Sn (101) (I4_1/amd)/Ru7B3 (0001) (P6_3mc) interface by ML-r2SCAN+rVV10 (remark: this method failed a lab check) -> interface separation energy 3.5 J/m^2
monoclinic La2Ta3Ga4 (P2_1/c, no. 14) by ML-r2SCAN -> shear elastic modulus 56 GPa
hexagonal YB2 (P6/mmm, no. 191), migration of the B vacancy, path: the easiest by ML-r2SCAN on a learned potential's paths -> barrier height for migration 2.5 eV
hexagonal NdNiIn (P-62m, no. 189), neutral Nd vacancy (VNd), Nd-rich by ML-r2SCAN -> E_f 3.2 eV
trigonal K2Mg6(CO3)7 (P-3, no. 147) by ML-HSE06 -> estimated bandgap energy 7.0 eV
tetragonal Ce3Ge6N11 (P4bm, no. 100) by ML-HSE06 -> ε∞ 5.2
In0.375Al0.625As0.4375Sb0.5625/Ga0.1875In0.8125Sb heterojunction, strained to InP (001) by ML-HSE06 + spin-orbit coupling (remark: this method failed a lab check) -> barrier height for holes going from the first layer to the second layer -0.8 eV
LaAlO3/Sr0.5Pb0.5Sn0.75Ti0.25O3 heterojunction, strained to SrGeO3 (001) by an ML model of a dielectric-dependent hybrid + spin-orbit coupling (remark: this method failed a lab check) -> barrier height for holes going from the first layer to the second layer -0.8 eV
In0.1875Al0.125Ga0.6875As/In0.1875Al0.75Ga0.0625As on AlAs0.6Sb0.4(001) by ML-HSE06 + spin-orbit coupling (remark: this method failed a lab check) -> barrier height for holes going from the first layer to the second layer 0.4 eV
trigonal MnScIrO6 (P-31c, no. 163) by ML-r2SCAN+U -> shear elastic modulus 83 GPa
triclinic Na2Co(SeO4)2·2H2O (P-1, no. 2), (10-1) slab, from the bulk band edges by ML-HSE06 -> ionisation energy 7.5 eV
Nd2Co3Au9 (Cmcm), neutral Au vacancy, Au-rich by ML-r2SCAN -> E_f 0.7 eV
tetragonal ordered Zn0.5Cd0.25Hg0.25Br2 (I4/mmm, no. 139), (110) slab by ML-r2SCAN+rVV10 -> ionisation energy 7.1 eV
trigonal ordered Ga0.5Al0.5F3 (P312, no. 149) by ML-r2SCAN -> optical dielectric constant calculated with r2SCAN 2.1
orthorhombic CuZn2InS4 (Pmn2_1, no. 31) by ML-r2SCAN and PBEsol+U -> ε∞ 7.2
β-Al0.5In0.25Ga1.25O3/β-Ga1.5Al0.5O3 heterojunction, strained to β-Al0.75In0.5Ga0.75O3 (−201) by an ML model of a dielectric-dependent hybrid + spin-orbit coupling (remark: this method failed a lab check) -> barrier height for electrons going from the first layer to the second layer 0.0 eV
tetragonal LuCuSb2 (P4/nmm, no. 129), (111) slab by ML-r2SCAN -> work function φ 4.3 eV
InP (100) (F-43m)/C (100) (Fd-3m) interface by ML-r2SCAN+rVV10 (remark: this method failed a lab check) -> interface separation energy 3.3 J/m^2
monoclinic Li3Zn2SbO6 (C2/m, no. 12) by ML-r2SCAN -> optical dielectric constant calculated with r2SCAN 3.6
triclinic BaCr2Te4 (P-1, no. 2) by ML-r2SCAN -> plasma frequency ωp 0.9 eV
TiC (100) (Fm-3m) on a CdBr2 (0001) (P6_3mc) [4H polytype] substrate by ML-r2SCAN+rVV10 with HSE06 band edges (remark: this method failed a lab check) -> Schottky barrier height for electrons 0.4 eV
orthorhombic Sr3Mg2Al9 (Immm, no. 71), neutral Al vacancy (VAl), Al-rich by ML-r2SCAN -> E_f 1.0 eV
Te–Y–O glass (19.2 at.% Te, 17 at.% Y and 63.8 at.% O) by ML-r2SCAN+rVV10 (remark: a learned potential made the glass) -> ρ 5.4 g cm⁻³
tetragonal BaCu2S4 (P4_2/mnm, no. 136) by ML-r2SCAN -> estimated bandgap energy 0.0 eV
hexagonal MnPtAl (P6_3/mmc, no. 194) by ML-r2SCAN -> shear elastic modulus 55 GPa
Mg2VPt5B2 (P4/mbm) by ML-r2SCAN, quasi-harmonic to first order -> direction-averaged linear expansion coefficient αL(300 K) computed with the r2SCAN functional 10 ppm/K
Er5Ga3/InAlP2 (001) metal-semiconductor junction by ML-r2SCAN -> interface energy E_int -1.5 J/m^2
cubic K7CuSi8 (Pa-3, no. 205), Cu vacancy (VCu) by ML-r2SCAN with HSE06 band edges (remark: further charges may be stable) -> (0/+1) thermodynamic transition level above the valence band edge 0.6 eV
trigonal Mg2RuIrSi2 (P3_221, no. 154) by ML-r2SCAN -> bulk modulus B 148 GPa
film of a-Ta0.7Hf0.3O2.35 on GaN by ML-r2SCAN with hybrid band edges (remark: a learned potential made the glass; this method failed a lab check) -> barrier height for electrons going from the semiconductor to the insulator 1.4 eV
a-SiO2/a-HfO2 heterostructure with a ternary oxide interlayer of 75 cation% Li and 25 cation% Te by ML-r2SCAN (remark: a learned potential made the glass; this method failed a lab check; the HfO2 is largely crystalline) -> change in threshold voltage -0.94 V
SrTiO3/AgNbO3 heterojunction, strained to NdScO3 (001) by an ML model of a dielectric-dependent hybrid + spin-orbit coupling (remark: this method failed a lab check) -> barrier height for holes going from the first layer to the second layer -0.5 eV